These calculated values have been blurred a little, so none is exact

hexagonal La2O3, nearest-neighbor Hf_La–O_i pair by approximate HSE06 (remark: the host may rearrange around Hf_La–O_i(-3)) -> transition level above valence band (-1/-3) 5.12 eV
InGaZnO4 (P2/m, #10), nearest-neighbor Sn_Ga–O_i pair, ordered mixed crystal by approximate HSE06 (remark: Sn_Ga–O_i(+1) is lower with its parts further apart) -> binding energy (positive if they attract) (Sn_Ga(+1) + O_i(0) → Sn_Ga–O_i(+1)) -0.27 eV
cubic CdTe, nearest-neighbor Na_Cd–V_Te pair by approximate HSE06 -> transition level below conduction band (+1/-1) 0.56 eV
monoclinic HfO2, nearest-neighbor Ba_Hf–Ti_Hf pair by approximate HSE06 -> binding energy (positive if they attract) (Ba_Hf(-2) + Ti_Hf(0) → Ba_Hf–Ti_Hf(-2)) 0.81 eV
alpha-GaN, nearest-neighbor O_N–Si_Ga pair by approximate HSE06 -> binding energy (positive if they attract) (O_N(+1) + Si_Ga(+1) → O_N–Si_Ga(+2)) -0.81 eV
HfSiO4 (I4_1/amd, #141), nearest-neighbor P_Si–V_Si pair by approximate HSE06 (remark: P_Si–v_Si(-3) may not be converged; P_Si–v_Si can rearrange into a lower defect) -> transition level above valence band (0/-3) 2.81 eV
ZrSiO4 (I4_1/amd, #141), nearest-neighbor Y_Zr–Y_Zr pair by approximate HSE06 -> transition level above valence band (-1/-2) 1.01 eV
h-BN (P63/mmc), B on N's site next to interstitial H by approximate HSE06 -> binding energy (positive if they attract) (B_N(-1) + H_i(+1) → B_N–H_i(0)) 2.81 eV
3C-SiC (F-43m), B on C's site next to a vacancy of C by approximate HSE06 -> binding energy (positive if they attract) (B_C(-1) + v_C(+1) → B_C–v_C(0)) 0.64 eV
α-Al2O3 (R-3c), Cl on O's site next to a vacancy of Al by approximate HSE06 (remark: Cl_O–v_Al(+3) can rearrange into a lower defect; Cl_O–v_Al can rearrange into a lower defect; v_Al(+2) can rearrange into a lower defect; the host may rearrange around v_Al(+2); v_Al can rearrange into a lower defect) -> binding energy (positive if they attract) (Cl_O(+1) + v_Al(+2) → Cl_O–v_Al(+3)) 2.36 eV
Ni (Fm-3m), W migration by the vacancy mechanism, fcc, on Ni's site, paired with a vacancy of Ni by approximate r²SCAN -> migration barrier (in all three dimensions) 1.5 eV
Y3Al5O12 (Ia-3d), In migration by the interstitial mechanism, garnet, charge +3 by approximate r²SCAN -> migration barrier (in all three dimensions) 1.3 eV
zinc-blende ZnSe (F-43m, #216), nearest-neighbor N_Se–N_Se pair by approximate HSE06 -> binding energy (positive if they attract) (N_Se(-1) + N_Se(-1) + 5 h⁺ → N_Se–N_Se(+3)) 3.75 eV
fluorite-type CaF2, platinum interstitial migration, charge state 0 by approximate r²SCAN -> migration barrier (in all three dimensions) 0.39 eV
zinc-blende InP, migration of the Ge_In–V_In pair, charge state -2 by approximate r²SCAN -> migration barrier (in all three dimensions) 2.26 eV
GeO2 (P42/mnm), Sn migration by the interstitial mechanism, rutile, charge +4 by approximate r²SCAN -> migration barrier (along [0 1 0]) 2.66 eV
rock-salt MgO, tin interstitial migration, charge state +2 by approximate HSE06 -> migration barrier (in all three dimensions) 1.44 eV
diamond cubic Si (Fd-3m, #227), nearest-neighbor Sb_Si–F_i pair by approximate HSE06 -> binding energy (positive if they attract) (Sb_Si(+1) + F_i(-1) → Sb_Si–F_i(0)) 0.78 eV
cubic Y2O3 (Ia-3), F on O's site next to Hf on Y's site by approximate HSE06 -> binding energy (positive if they attract) (F_O(-1) + Hf_Y(0) → F_O–Hf_Y(-1)) 0.2 eV
zinc-blende GaAs (F-43m, #216), nearest-neighbor N_As–Zn_Ga pair by approximate HSE06 -> binding energy (positive if they attract) (N_As(0) + Zn_Ga(-1) → N_As–Zn_Ga(-1)) 0.27 eV
beta-Ga2O3 (C2/m), Ca on Ga's site next to Ti on Ga's site by approximate HSE06 -> binding energy (positive if they attract) (Ca_Ga(-1) + Ti_Ga(+1) → Ca_Ga–Ti_Ga(0)) 1.08 eV
wurtzite AlN (P6_3mc, #186), nearest-neighbor O_N–O_N pair by approximate HSE06 -> binding energy (positive if they attract) (O_N(-1) + O_N(-1) → O_N–O_N(-2)) 0.67 eV
CuAu-I ordered InGaAs2, nearest-neighbor C_As–Si_In pair, ordered mixed crystal by approximate HSE06 (remark: C_As–Si_In(0) can rearrange into a lower defect) -> binding energy (positive if they attract) (C_As(-1) + Si_In(+1) → C_As–Si_In(0)) 0.4 eV
α-quartz SiO2 (P3221), Al on Si's site next to Hf on Si's site by approximate HSE06 (remark: the host may rearrange around Al_Si–Hf_Si(+1)) -> transition level above valence band (+1/0) 0.07 eV
rhombohedral YOF, migration of the Mg_Y–V_Y pair, charge state -4 by approximate HSE06 (remark: 1 of the search's elastic bands or relaxations gave no result, which could hide a lower path; The guest and the vacancy have formal charges of one sign, so they may repel, and be kept together only by the definition) -> migration barrier (within the (0 0 1) plane) 2.7 eV
rutile SnO2, migration of the Si_Sn–V_Sn pair, charge state -4 by approximate HSE06 -> migration barrier (along [0 0 1]) 2.32 eV
rhombohedral LaAlO3 (R-3c, #167), nearest-neighbor Mg_Al–V_O pair by approximate HSE06 -> binding energy (positive if they attract) (Fermi level at the valence band's top) 0.13 eV
AlAs (F-43m), Cu migration by the interstitial mechanism, zinc-blende, charge +1 by approximate r²SCAN -> migration barrier (in all three dimensions) 0.66 eV
wurtzite ZnO (P63mc), Ag on Zn's site next to F on O's site by approximate HSE06 -> binding energy (positive if they attract) (Ag_Zn(0) + F_O(+1) → Ag_Zn–F_O(+1)) 0.48 eV
bixbyite Sc2O3, migration of the Y_Sc–V_Sc pair, charge state -3 by approximate r²SCAN -> migration barrier (along [1 1 -1]) 2.94 eV
bixbyite In2O3, nearest-neighbor N_O–Si_In pair by approximate HSE06 (remark: the host may rearrange around N_O–Si_In(+2)) -> transition level above valence band (+2/0) 1.98 eV
cubic diamond (C), nearest-neighbor B_C–Be_C pair by approximate HSE06 -> binding energy (positive if they attract) (Fermi level at the valence band's top) 1.61 eV